Machine-learning estimates for real and hypothetical materials.

Crystal & Theory & Remark & Interfacial work of separation [J/m2] \\
\hline
hexagonal Ru(0001)/monoclinic Pd5B2(100) & ML-r²SCAN+rVV10 & this method failed a lab check & 4.0 \\
cubic ScNiSb(100)/trigonal Te(10-10) & ML-r²SCAN+rVV10 & this method failed a lab check & 1.6 \\
cubic NaCl(100)/cubic NaBr(110) & ML-r²SCAN+rVV10 & this method failed a lab check & 0.3 \\
hexagonal Ta5N6(10-12)/cubic LaTe(100) & ML-r²SCAN+rVV10 & this method failed a lab check & 1.8 \\
cubic Ag(111)/cubic Fe(110) & ML-r²SCAN+rVV10 & this method failed a lab check & 3.0 \\
tetragonal GeO2(100)/cubic TaN(100) & ML-r²SCAN+rVV10 & this method failed a lab check & 2.6 \\
orthorhombic Pt2Ge3(100)/cubic InP(110) & ML-r²SCAN+rVV10 & this method failed a lab check & 1.6 \\
cubic SiC2N4(111)/orthorhombic FeP2(001), coincidence cell 2 & ML-r²SCAN+rVV10 & this method failed a lab check & 1.2 \\